Task: estimate the ML-HSE06 result for LiNdGeO4 (Pbcn).
Answer: high-frequency relative permittivity 3.41

Task: estimate the ML-r²SCAN+rVV10 result for Pm-3m CoGa(110) on F-43m CdSe(100) (remark: this method failed a lab check).
Answer: W_sep 1.34 J m-2